Output of a DFT surrogate for known or invented materials.

Ba$_3$Zn$_2$Sn$_4$ [C2/m] | ML-r2SCAN | product of resistivity and electron mean free path along the most favourable axis: 45.5 ×10⁻¹⁶ Ω m²
Ta$_3$Nb$_7$Fe$_3$W$_3$ [Pmm2] | ML-r2SCAN | product of resistivity and electron mean free path along the most favourable axis: 11.2 ×10⁻¹⁶ Ω m²